1. Cl1 O8 Pa1 Se2 (P-3m1): ML-r2SCAN shifted to the HSE06 gap Abbe number (ν$_{d}$) 19